Surrogate-model predictions

Q: What does ML-estimated r²SCAN+rVV10 give for a film of tetragonal GeO₂(110) on BiCuS₂(001)?
A: The ideal work of separation (W_sep) is 0.71 J/m^2.

Task: estimate the ML-estimated r²SCAN+rVV10 result for a film of V₂C(111) on Mo₅Ge₃(110).
Answer: ideal work of separation (W_sep) 4.34 J/m^2

Q: What does ML-estimated r²SCAN+rVV10 give for a film of Ru₅Si₃(110) on PrMg(110)?
A: The ideal work of separation (W_sep) is 3.64 J/m^2.

Task: estimate the ML-estimated r²SCAN+rVV10 result for a film of LaS(100) on ZrC(100).
Answer: ideal work of separation (W_sep) 1.21 J/m^2

Q: What does ML-estimated r²SCAN+rVV10 give for Im-3m Mo(110) on P-62m TaN(10-11)?
A: The ideal work of separation (W_sep) is 4.14 J/m^2.

Task: estimate the ML-estimated r²SCAN+rVV10 result for a film of YGe₃(001) on SrIn₂P₂(0001) (remark: this method failed a lab check: work of separation).
Answer: ideal work of separation (W_sep) 2 J/m^2

Task: estimate the ML-estimated r²SCAN+rVV10 result for a film of YbIn(100) on Ba₂CaWO₆(001) (remark: this method failed a lab check: work of separation).
Answer: ideal work of separation (W_sep) 1.66 J/m^2

Task: estimate the ML-estimated r²SCAN+rVV10 result for a film of Cu₂GeS₃(010) on ZrSe₃(001).
Answer: ideal work of separation (W_sep) 0.39 J/m^2